# Surrogate-model predictions for possibly hypothetical materials (not calculations)

Compound & Functional & Remark & Electron barrier [eV] \\
\hline
TiAl3(112) contact to CaZnF4(001) & ML-r2SCAN+rVV10 with HSE06 band edges & this method failed a lab check & 1.60 \\
TiSe2(0001) contact to InP(110) & ML-r2SCAN+rVV10 with HSE06 band edges & this method failed a lab check & 0.92 \\
LaSb(100) contact to BaTiSi3O9(0001) & ML-r2SCAN+rVV10 with HSE06 band edges & this method failed a lab check & 1.31 \\
Im-3m W(110) on Pnma CuSbS2(001) & ML-r2SCAN+rVV10 with HSE06 band edges & this method failed a lab check & 0.72 \\
TiAl3(112) contact to cubic CdSe(110) & ML-r2SCAN+rVV10 with HSE06 band edges & this method failed a lab check & -0.29 \\
PdHg(101) contact to CsN3(112) & ML-r2SCAN+rVV10 with HSE06 band edges & this method failed a lab check & 3.02 \\
R-3c LaCuO3(11-20) on F-43m GaN(110) & ML-r2SCAN+rVV10 with HSE06 band edges & this method failed a lab check & 2.17 \\
Co2FeAl(100) contact to BaAl2Te4(100) & ML-r2SCAN+rVV10 with HSE06 band edges & this method failed a lab check & 0.62 \\
Cu3Al(100) contact to KI(100) & ML-r2SCAN+rVV10 with HSE06 band edges & this method failed a lab check & 2.39 \\
Fm-3m ErSb(100) on Fd-3m Y2Ti2O7(110) & ML-r2SCAN+rVV10 with HSE06 band edges & this method failed a lab check; 4f levels left out & 0.52 \\
Pm-3m Fe4N(100) on P-3m1 TiS2(0001) & ML-r2SCAN+rVV10 with HSE06 band edges & this method failed a lab check & 0.25 \\
PrMg(110) contact to Ba2TiSi2O8(100) & ML-r2SCAN+rVV10 with HSE06 band edges & this method failed a lab check; 4f levels left out & 0.77 \\